Estimated by a model fitted to DFT

## o-HfO2 in Pca21, orthorhombic, tellurium atom occupying an oxygen lattice site adjacent to a nitrogen atom occupying an oxygen lattice site
ML-DFT-HSE06 results
binding energy of the complex (positive = bound) for neutral pair from neutral constituents: 0.66 eV